Formula; Space group; System; Method; Remark; Acceptor ionization energy (-/0) [eV]
tetragonal Tl3Cd2Fe3AgS8; I-42m; Cd antisite on the Tl site (Cd_{Tl}); ML-r2SCAN+rVV10 with HSE06 band edges; further charges may be stable; 1.51
triclinic Al3Si2BCN8; P-1; N vacancy (V_{N}); ML-HSE06 hybrid DFT; further charges may be stable; 4.22
monoclinic BaSb2; Pc; Si-for-Sb substitution (Si_{Sb}); ML-DD-RSH-CAM; further charges may be stable; 0.16
monoclinic GeSeO; P2_1/c; Cr-for-Ge substitution (Cr_{Ge}); ML-r2SCAN+rVV10 with HSE06 band edges; further charges may be stable; 1.75
triclinic BaY2Si2O7F2; P-1; Al-for-Si substitution (Al_{Si}); ML-r2SCAN with HSE06 band edges; further charges may be stable; 1.46
Ca2Al2O5; Fmmm; F on O's site; ML-HSE06 hybrid DFT; further charges may be stable; 5.02
tetragonal Tl3InSe4; I-42m; Tl antisite on the Se site (Tl_{Se}); ML-HSE06 hybrid DFT; further charges may be stable; 0.74
monoclinic Ca2BiF; P2_1/c; H interstitial (H_{i}); ML-r2SCAN+rVV10 with HSE06 band edges; further charges may be stable; 0.46
rhombohedral Ca3TcO6; R-3; Tc vacancy (V_{Tc}); ML-HSE06 hybrid DFT; further charges may be stable; 0.98
hexagonal K2ZrSi3O9; P6_3/m; B-for-O substitution (B_{O}); ML-DD-RSH-CAM; further charges may be stable; 6.16
orthorhombic CdBeS2; Pna2_1; interstitial Cd (Cd_{i}); ML-HSE06 hybrid DFT; further charges may be stable; 3.33
α-NaFeO2-type potassium bismuth sulfide; -; Bi antisite on the S site (Bi_{S}); ML-r2SCAN+rVV10 with HSE06 band edges; further charges may be stable; 1.09